Estimates, from a fitted model

Property summary for GdPo2Cl7: ML-estimated formation enthalpy, -1.40 eV per atom.